cubic titanium cerium oxide (TiCe4O10) (Fm-3), (111) face
functional: ML-r2SCAN+rVV10
surface energy γ: 1.01 J/m^2

Ra3Y2O5F2 (I4/mmm), (001) surface
functional: ML-DFT (r2SCAN)
surface energy γ: 0.40 J/m^2

SrNi2Al2 (I4/mmm), (103) surface
functional: ML-DFT (r2SCAN)
surface energy γ: 1.04 J/m^2

Ba3PtAs4 (Immm), (100) surface
functional: ML-r2SCAN+rVV10
surface energy γ: 0.71 J/m^2

Sc8Ag4Ga3Sn (Pm-3m), (321) surface
functional: ML-DFT (PBEsol)
surface energy γ: 1.44 J/m^2

hexagonal Sr-Cu-Ga compound SrCu2Ga3 (P6/mmm), (30-31) face
functional: ML-r2SCAN+rVV10
surface energy γ: 1.14 J/m^2

cubic Zn2Si3O8 (P4332), (210) face
functional: ML-DFT (r2SCAN)
surface energy γ: 1.36 J/m^2

La5Pr5Hg6 (Imm2), (010) surface
functional: ML-DFT (r2SCAN)
surface energy γ: 0.84 J/m^2

orthorhombic BeSiO3 (C2221), (110) face
functional: ML-r2SCAN+rVV10
surface energy γ: 1.25 J/m^2

Al2BeB3 (R-3), (0001) surface
functional: ML-DFT (r2SCAN)
surface energy γ: 1.05 J/m^2

monoclinic MgAsO (P21/m), (001) face
functional: ML-DFT (r2SCAN)
surface energy γ: 0.47 J/m^2

rhombohedral Au2GeTe (R-3m), (0001) face
functional: ML-DFT (r2SCAN)
surface energy γ: 0.31 J/m^2